Neural-network predictions for possibly hypothetical materials:

| formula | theory | remark | Schottky barrier Φ_n [eV] |
|---|---|---|---|
| Co2Si(100) (Pnma) deposited on AlAs(100) (F-43m), lattice match 2 | ML-r2SCAN+rVV10 with HSE06 band edges | this method failed a lab check | 1.2 |
| Cu3Sn(100) (Pmmn) deposited on CdCl2(0001) (R-3m), lattice match 2 | ML-r2SCAN+rVV10 with HSE06 band edges | this method failed a lab check | 0.7 |
| Ta(110) (Im-3m) deposited on InGaN2(010) (Pmc21) [wurtzite (10-10)] | ML-r2SCAN+rVV10 with HSE06 band edges | this method failed a lab check | -0.2 |
| Ti3SiC2(0001) (P63/mmc) deposited on AlF3(0001) (R-3c) | ML-r2SCAN+rVV10 with HSE06 band edges | this method failed a lab check | 2.9 |
| V3B4(110) (Immm) deposited on K3Sb(10-10) (P63/mmc) | ML-r2SCAN+rVV10 with HSE06 band edges | this method failed a lab check | -0.1 |
| P4/mbm YB4(100) on C2/c ZrMo2O8(20-1) | ML-r2SCAN+rVV10 with HSE06 band edges | this method failed a lab check | 0.4 |
| Ta2Te3(20-1) (C2/m) deposited on Al2O3(11-23) (R-3c) | ML-r2SCAN+rVV10 with HSE06 band edges | this method failed a lab check | 5.6 |
| V5Si3(100) (I4/mcm) deposited on Ba3In2O6(001) (I4/mmm) | ML-r2SCAN+rVV10 with HSE06 band edges | this method failed a lab check | -0.4 |